These calculated values have been blurred a little, so none is exact

2H-MoS2, missing Mo atom beside a F_S substitution
functional: approximate HSE06
binding energy (positive if they attract) (F_S(0) + v_Mo(-2) → F_S–v_Mo(-2)): 2.36 eV

Hf0.5Zr0.5O2 in hafnia's polar orthorhombic form, with Hf and Zr in alternate (001) planes, complex of C at an O site and a H interstitial
functional: approximate HSE06
remark: the host may rearrange around C_O(+4)
binding energy (positive if they attract) (C_O(+4) + H_i(+1) → C_O–H_i(+5)): -0.37 eV

beta-Si3N4, C_N substitution next to Ge on the Si site
functional: approximate HSE06
binding energy (positive if they attract) (C_N(0) + Ge_Si(0) → C_N–Ge_Si(0)): 0.22 eV

rutile TiO2, Nb on Ti's site next to interstitial H
functional: approximate HSE06
remark: sensitive to the host's soft mode
binding energy in the neutral charge state: -0.47 eV